Compound  Symmetry  System  Theory  Remark  Result
Cs5Nb2O4Cl9  Immm  niobium monovacancy (V_{Nb}), growth conditions most conducive to defect formation  ML-r²SCAN+rVV10 with HSE06 band edges  further charges may be stable  formation energy with Fermi level in mid gap 3.9 eV
ordered In0.125Ga0.875As  F-43m  carbon interstitial (C_{i})  an ML model of the study of a defect (r²SCAN, against HSE06's band edges)  further charges may be stable  defect's formation energy in mid-gap, under the growth that favours it 4.5 eV